Neural-network predictions (not first-principles results).

When Nb9CrO25 (C2) is calculated with ML-HSE06, the hole effective mass is 10.3 m_e.
We ran ML-r2SCAN on Na2YU2Cu3TeS7 (P6_3/mcm, hexagonal) and found that its hole effective mass is 3.03 m_e.
We ran ML-r2SCAN on SrMo2Pd2RuS7 (P-1) and found that its hole effective mass is 1.61 m_e.
When Hf2TiO5 (P-1, triclinic) is calculated with ML-r²SCAN+U, the hole effective mass is 4.8 m_e.